Estimates, from a fitted model

Columns: ML-estimated hardness [gigapascals]; ML-estimated bulk modulus K [GPa]
HoRuC$_2$ is 10.0 192
Zr$_{0.7}$Ta$_{0.3}$B$_2$ is 22.4 251
Ga$_3$GeC is 6.2 91
TiFePd is 6.0 161
AgCoS2 is 2.67 86
CeNi$_8$ is 4.91 160
Hf$_5$As$_3$ is 7.1 137
W11Si8 is 14.6 276
TmSeClN3 (Pnma) is 2.34 35.0
BaRb$_2$Co(VO$_4$)$_2$ is 3.70 55
CsIn$_5$S$_8$ is 2.15 44.8
RbSe is 0.65 16.3
Ba$_3$Cl$_2$O$_2$ is 1.97 45.8
Hf$_6$Pd$_{2.7}$F$_{4.3}$ is 6.4 146
HfGePd$_3$ is 5.0 168
Tm$_3$ScO$_6$ is 9.3 158